Read every value below as a machine-learned estimate of what the stated method would give, not as a calculation or measurement. Some random noise has been added.

As for Mn on Ge's site next to interstitial Au in zinc-blende SiGe (F-43m, an ordered alloy), the association energy (neutral defects, isolated defects minus complex) with surrogate HSE06 comes out at 1.1 eV.
For reference, the surrogate HSE06 cumulative binding energy for a dopant-vacancy complex of composition GeSe2V in diamond cubic Si (Fd-3m) (remark: all defects neutral) is 6.1 eV.
For a system consisting of the sodium–zirconium complex (Na_{i}–Zr_{i}) in diamond cubic silicon (Fd-3m), the surrogate HSE06 E_b (neutral defects, positive means attraction) is 0.95 eV.
Method: surrogate HSE06; property: trapping energy (energy released when the neutral cluster binds one more neutral interstitial); structure: the Bi4V complex in silicon-I after capturing the W_i defect; value: 0.3 eV.
For the interstitial-to-cluster binding energy for an interstitial Na atom bound to a vacancy whose nearest neighbours include three Ga in α-germanium (remark: all defects neutral), the surrogate HSE06 value is 2.3 eV.
Going by surrogate HSE06, the binding energy (positive if they attract) (between neutral defects) for a substitutional tungsten impurity neighboring the molybdenum interstitial in elemental silicon-I should be about 2.1 eV.
We report the surrogate HSE06 E_b (neutral pair from neutral constituents, positive = bound) for Cd at a substitutional site paired with the N interstitial (Cd_{Ge}–N_{i}) in diamond-cubic Ge (Fd-3m) as 1.40 eV.
